Task: estimate the ML-DFT (r2SCAN) result for Ca8Co3B8Ru8N (P3m1).
Answer: Debye temperature 379 K

Task: estimate the ML-DFT (r2SCAN) result for LaMg12 (I4/mmm).
Answer: Debye temperature 423 K

Q: What does ML-DFT (r2SCAN) give for Sr2SiPdF12 (P-1)?
A: The Debye temperature is 326 K.

Task: estimate the ML-DFT (r2SCAN) result for B5Al4Ge (I-42m).
Answer: Debye temperature 809 K

Q: What does ML-DFT (r2SCAN) give for CaPdGa2In (Cmcm)?
A: The Debye temperature is 259 K.

Task: estimate the ML-r2SCAN+rVV10 result for Ba3Ag2Sb4 (C2/m).
Answer: Debye temperature 184 K

Task: estimate the ML-DFT (r2SCAN) result for Y4In3Ge (Pmm2).
Answer: Debye temperature 277 K

Task: estimate the ML-r2SCAN+rVV10 result for BaAsSe3 (Pna21).
Answer: Debye temperature 165 K

Q: What does ML-DFT (r2SCAN) give for LaOs2P2 (I4/mmm)?
A: The Debye temperature is 305 K.

Q: What does ML-DFT (r2SCAN) give for VCoBi6 (P-6m2)?
A: The Debye temperature is 146 K.

Q: What does ML-r2SCAN+rVV10 give for EuAg2SnS4 (C2/c)?
A: The Debye temperature is 225 K.

Q: What does ML-r2SCAN+rVV10 give for Cu6NbVTe8 (P-42m)?
A: The Debye temperature is 218 K.

Task: estimate the ML-DFT (r2SCAN) result for ordered ZnTe0.5Se0.5 (P-4m2).
Answer: Debye temperature 251 K

Q: What does ML-DFT (r2SCAN) give for Mn2FeRe2AuN3 (P4/mmm)?
A: The Debye temperature is 404 K.

Task: estimate the ML-r2SCAN+rVV10 result for C8H20N22O6 (P-1).
Answer: Debye temperature 363 K

Task: estimate the ML-DFT (r2SCAN) result for RbSb2O4(PO4) (C2/m).
Answer: Debye temperature 442 K

Q: What does ML-DFT (r2SCAN) give for DyMn3InCo7 (R-3)?
A: The Debye temperature is 358 K.

Task: estimate the ML-DFT (r2SCAN) result for Y6CrCoS12 (P21/m).
Answer: Debye temperature 377 K

Q: What does ML-DFT (r2SCAN) give for Lu2Ge2O7 (C2/m)?
A: The Debye temperature is 404 K.

Q: What does ML-r2SCAN+rVV10 give for Lu2SeS2 (Pbcn)?
A: The Debye temperature is 257 K.

Task: estimate the ML-DFT (r2SCAN) result for Lu2Ru2Sn2C (C2/m).
Answer: Debye temperature 263 K

Task: estimate the ML-DFT (r2SCAN) result for Ti4Zn3Ni2 (C2/m).
Answer: Debye temperature 366 K

Task: estimate the ML-r2SCAN+rVV10 result for ordered MgTe0.8Se0.2 (R3m).
Answer: Debye temperature 205 K

Q: What does ML-DFT (r2SCAN) give for Pd5PtCu4 (P4/mmm)?
A: The Debye temperature is 287 K.

Q: What does ML-DFT (r2SCAN) give for HfInGa2 (P-3)?
A: The Debye temperature is 280 K.

Q: What does ML-DFT (r2SCAN) give for ScTi2N (Cmmm)?
A: The Debye temperature is 562 K.

Q: What does ML-DFT (r2SCAN) give for Y2CuGa3 (P3m1)?
A: The Debye temperature is 370 K.

Q: What does ML-r2SCAN+U give for Ca4MgO5 (C2/m)?
A: The Debye temperature is 696 K.

Task: estimate the ML-DFT (r2SCAN) result for TaMoB3 (Cmcm).
Answer: Debye temperature 700 K

Q: What does ML-DFT (r2SCAN) give for Ti2Nb (P6/mmm)?
A: The Debye temperature is 354 K.

Q: What does ML-DFT (r2SCAN) give for Ti4ZnIn3SnN3 (P-3m1)?
A: The Debye temperature is 390 K.

Task: estimate the ML-DFT (r2SCAN) result for MgZr5Zn6 (Immm).
Answer: Debye temperature 325 K